Crystal  Symmetry  Case  Theory  Remark  Result
CuCoO2  P-62m  -  ML-HSE  -  high-frequency dielectric constant ε_∞ 6.71
amorphous (Hf0.69Te0.31)O2  -  -  ML-r²SCAN+rVV10  a learned potential made the glass  formation energy -2.90 eV atom⁻¹
gallium nitride (000-1) contacted by hafnium diboride  -  -  ML-r²SCAN with HSE06 band edges  this method failed a lab check  n-SBH 0.44 eV
film of body-centered tetragonal indium(001) on β-KBiS2(10-14)  -  -  ML-r²SCAN+rVV10 with HSE06 band edges  this method failed a lab check  n-SBH -0.08 eV
HfScAl2SiBiO10  Pnma  at 300 K  ML-r²SCAN  -  phonon thermal conductivity of the isotopically pure crystal 4.4 W/(m K)
AuCu3-type TmIn3(111) on titanium dioxide (101) [I4_1/amd]  -  -  ML-r²SCAN+rVV10  this method failed a lab check  interface separation energy 1.22 J/m²
Lu6MoO12  R-3  Lu–Mo antisite pair, charge: 0  ML-r²SCAN  -  formation energy of a close antisite pair 1.53 eV
monoclinic Bi2Se3O10(100)/trigonal titanium disulfide (0001) interface  -  -  ML-r²SCAN+rVV10 with HSE06 band edges  -  VBO (Bi2Se3O10 − TiS2) -2.76 eV